Within ML-r2SCAN+rVV10, P213 RuSi(100) on P-3m1 PtSe2(0001) (remark: this method failed a lab check) is found to have an interface separation energy of 1.30 J m-2. CoPt(101) (P4/mmm)/CuGaS<sub>2</sub>(103) (I-42d) was studied in ML-r2SCAN+rVV10 (remark: this method failed a lab check), where its interface separation energy equals 1.96 J m-2. KErS<sub>2</sub>(10-14) (R-3m)/RuP<sub>2</sub>(010) (Pnnm) was studied in ML-r2SCAN+rVV10 (remark: this method failed a lab check), where its interface separation energy equals 0.61 J m-2. Ti<sub>2</sub>O<sub>3</sub>(01-12) (R-3c)/Rb<sub>2</sub>HgO<sub>2</sub>(001) (I4/mmm) was studied in ML-r2SCAN+rVV10 (remark: this method failed a lab check), where its interface separation energy equals 1.02 J m-2.